Crystal & Symmetry & Method & Remark & Result \\
\hline
Na$_8$PtO$_6$ & No. 148 & ML-DFT (r2SCAN) & - & E$_{form}$ -1.3 eV atom⁻¹ \\
non-crystalline Nb$_{0.9}$W$_{0.1}$O$_{1.918}$N$_{0.421}$ & - & ML-DFT (r2SCAN) & a learned potential made the glass & low-frequency dielectric constant 26 \\